Neural-network predictions for known or invented materials (not first-principles results)

We ran ML-DFT-r2SCAN on YSc5Se4 (Immm, orthorhombic) and found that its Drude plasma frequency is 3.39 eV.